Rough figures, taken from calculations and perturbed at random

rock-salt MgO, Al on Mg's site next to a vacancy of Mg by approximate HSE06 => position of the +2/+1 level above the VBM 0.67 eV
diamond (C), S on the C site by approximate HSE06 => transition level above valence band (+1/0) 3.47 eV
rhombohedral LaAlO3, 1NN complex of the N_O substitutional defect with an interstitial H atom by approximate HSE06 (remark: the host may rearrange around N_O–H_i(+2)) => +4/+2 charge-state transition energy above the VBM 0.43 eV
hafnon (HfSiO4), vacancy left by a missing O atom immediately neighbouring Ti occupying one Hf site by approximate HSE06 => transition level above valence band (-1/-2) 5.53 eV
quartz (SiO2) (P3221), substitutional S on the O site next to an interstitial F atom by approximate HSE06 => transition level above valence band (+1/0) 2.26 eV
monoclinic HfO2, substitutional Al on the Hf sublattice next to a N_O substitution by approximate HSE06 => transition level above valence band (+2/-2) 2.58 eV
θ-Al2O3, Hf on the Al sublattice in the first coordination shell of F substituting for O by approximate HSE06 => transition level above valence band (-1/-2) 6.05 eV
silicon, 1NN complex of Sb substituting for Si with P occupying one Si site by approximate HSE06 => transition level above valence band (+2/+1) 1.28 eV
hexagonal La2O3 (P-3m1), Hf substituting for La in the first coordination shell of O at an interstitial site by approximate HSE06 (remark: the host may rearrange around Hf_La–O_i(-3)) => ε(-1/-3) above the valence band maximum 5.23 eV
wurtzite GaN, Sc-on-Ga substitution next to the N vacancy by approximate HSE06 => transition level above valence band (0/-1) 3.28 eV
zinc-blende GaAs, Zn occupying one Ga site and the As vacancy side by side by approximate HSE06 (remark: the host may rearrange around Zn_Ga–v_As(-2)) => energy of the 0/-2 transition above the valence band top 1.92 eV
β-Si3N4, V_N vacancy by approximate HSE06 => 0/-1 level relative to the VBM 2.94 eV
molybdenite (MoS2) (P63/mmc), nearest-neighbor pair of a vacant Mo site and N on the S site by approximate HSE06 (remark: N_S–v_Mo(-1) can rearrange into a lower defect; the host may rearrange around N_S–v_Mo(-2); N_S–v_Mo can rearrange into a lower defect) => thermodynamic -1/-2 level above the valence band 1.05 eV
zircon-type ZrSiO4, vacancy on the Si sublattice adjacent to a vacant O site by approximate HSE06 (remark: v_O–v_Si(+2) can rearrange into a lower defect; the host may rearrange around v_O–v_Si(+2); the host may rearrange around v_O–v_Si(+1); v_O–v_Si can rearrange into a lower defect) => transition level above valence band (+2/+1) 1.4 eV
3C-SiC, nearest-neighbour configuration of one N atom in place of a host C atom and the Si monovacancy by approximate HSE06 => transition level above valence band (0/-1) 1.37 eV